Within ML-r²SCAN+rVV10, C8H12FeN6O6 (P-1, No. 2) is found to have a mean atomic volume of 9.20 Å^3/atom. Within ML-r²SCAN, RhMg2 (P4/mmm, No. 123) is found to have a total solar absorptance of an opaque surface of 38.0 %. YbRhNpO6 (P-31c, No. 163) was studied in ML-r²SCAN, where its DOS effective mass m*_DOS (holes) equals 6.2 m_0. Within ML-r²SCAN, Mg2LaNbN4 (Pmn21, No. 31) is found to have a hole polaron binding energy of 160 meV. Ti2Nb8CrAu6N4 (C2) was studied in ML-r²SCAN, where its energy of the lowest non-ferromagnetic order relative to the ferromagnetic state equals -4 meV per magnetic atom. Within ML-r²SCAN, Mg2(AsO4)(OFr) (P-1, No. 2) (at 300 K) is found to have a phonon thermal diffusivity Dph of 0.91 mm²/s. Within ML-r²SCAN+rVV10, C7H12S2O3 (P-1, No. 2) is found to have a Poisson's ratio σ of 0.285. Within ML-r²SCAN shifted to the HSE06 gap, Y4Te4Mo3RuO26 (P-1, No. 2) is found to have an α_dir(589 nm) of 0.1 per μm. Within ML-r²SCAN, ZrZnCuO5 (Fdd2, No. 43) is found to have a phonon free energy Fph(200 K) of 53.8 meV/atom. Within ML-r²SCAN, MgCa6Al (P4/mmm, No. 123) is found to have a 450 nm reflectance of 51.8 %. Ba2CrN2 (C2/m, No. 12) was studied in ML-r²SCAN, where its elastic modulus equals 59 GPa. Within ML-r²SCAN+rVV10, C17H13N3O6 (P-1, No. 2) is found to have a me* (DOS) of 9.3 m_0.